# Machine-learning estimates (not simulated directly)

Crystal, Symmetry, Case, Functional, Remark, Result
InAlO3, P63/mmc, Sn on In's site, ML-HSE06, further charges may be stable, (+1/0) level relative to the valence band maximum 3.99 eV
H1 Li2 O8 Ti4, Pc, -, ML-r2SCAN, without LO-TO splitting, highest-frequency Γ mode without LO–TO splitting 2213 1/cm
F2 N1 Ni1, C2/m, -, ML-HSE06, -, predicted bandgap energy 5.40 eV
As1 Pu6 S3(1 3 1) surface, C2/m, -, ML-r2SCAN, -, work function 2.84 eV
Ca2ZrSnO6, R3m, at 300 K, ML-r2SCAN, -, lattice contribution to thermal conductivity in the isotopically pure limit 6.0 W/(m·K)
In1 Mn3 Pd9 Pt3, P6₃/mmc, -, ML-r2SCAN, -, enthalpy of formation -0.39 eV atom⁻¹
Au3 Sr3 Zn2, Cmcm, "neutral missing zinc atom, under zinc-rich conditions", ML-r2SCAN, -, formation enthalpy 0.61 eV
Cr2ZnGe, I4/mcm, (101) surface, ML-r2SCAN, -, surface energy per unit area 1.22 J/m²
Al1 As1 Se1, P2₁/m, -, ML-HSE06, -, predicted bandgap energy 1.19 eV
Mg14 Sc1 Y1, Cm, -, ML-r2SCAN, -, modulus of elasticity in shear 20.6 GPa
KCuNpS3, Cmcm, at 300 K, ML-r2SCAN, -, lattice contribution to thermal conductivity in the isotopically pure limit 2.70 W/(m·K)
Fe2 Nb3 Sc1(101̄0) surface, P6̄2m, -, ML-r2SCAN, -, surface energy per unit area 1.99 J/m²
Li2 Mg1 Si1, P4̄3m, substitutional aluminum impurity at the magnesium site, ML-DD-RSH-CAM, further charges may be stable, (+1/0) level relative to the valence band maximum 0.41 eV
Co₅₁Nb₂₁Ni₁₇Zr₁₁ metallic glass, -, -, ML-r2SCAN, a learned potential made the glass, density (d) 8.60 g/cm³
Ni4PtGe2, P6222, "neutral Ge vacancy, Ge-rich", ML-r2SCAN, -, formation enthalpy 1.88 eV
La4Al2N3, P-3m1, (01-12) surface, an ML model of the study of adsorption in HSE06 (starting from r2SCAN's structures), -, hybrid-DFT (HSE06) adsorption energy for *O -2.51 eV
O3 Sr2 Zn1, C2/c, "missing oxygen atom, in the growth regime where the defect forms most readily", ML-r2SCAN with HSE06 band edges, further charges may be stable, midgap formation energy 0.98 eV
RuGeS4, I41md, "neutral S vacancy, S-rich", ML-r2SCAN, -, formation enthalpy 2.06 eV
F6 Hg1 Si1, R3̄, -, ML-r2SCAN+rVV10, -, predicted bandgap energy 3.75 eV
CaIn5Ga, P4/mmm, -, ML-PBEsol, -, bulk modulus B 45.1 GPa
Hg1 O3 Sr2, Amm2, -, ML-r2SCAN, -, static k value 11.3
Ca1 F1 Mg1 Nb1 O4, C2/c, -, ML-r2SCAN, -, static k value 13.8
Ce1 N1 Nb1 Zr2, Cmmm, -, ML-r2SCAN, -, bulk modulus B 115 GPa
Cu1 Na2 Se4 Ta1, C2/c, -, ML-r2SCAN, -, optical dielectric constant calculated with r2SCAN 4.67
Gd3 Li2 W7(0 0 1) surface, Cm, -, ML-r2SCAN, -, H₂O adsorption energy (r2SCAN) -0.75 eV
MgZnS2, Pmn21, (010) surface, ML-r2SCAN+rVV10, -, ionization energy 6.73 eV
orthorhombic Mo₂C(101)/trigonal BaSb₂O₆(101̄1) Schottky contact, -, -, ML-r2SCAN+rVV10 with HSE06 band edges, this method failed a lab check, Ec − EF at the interface 0.54 eV
PbTiO₃–NaTa₀.₂₅Sb₀.₇₅O₃ heterointerface (substrate: PrScO₃(001)), -, -, an ML model of a dielectric-dependent hybrid + spin-orbit coupling, this method failed a lab check, valence-band edge of PbTiO₃ above that of NaTa₀.₂₅Sb₀.₇₅O₃ 1.57 eV
Si3 Ta2 Zn1, C222₁, -, ML-r2SCAN, -, bulk modulus B 182 GPa
Eu2 In2 Zr1, I4/mmm, -, ML-r2SCAN+rVV10, -, predicted bandgap energy 0.00 eV
monolayer WSi2N4 on VTe2, -, -, ML-r2SCAN+rVV10 with HSE06 band edges, this method failed a lab check, Ec − EF at the interface 1.78 eV
Cr(110) in contact with LaScO₃(001) (orthorhombic perovskite structure), -, -, ML-r2SCAN+rVV10, this method failed a lab check, work of separation 2.12 J/m²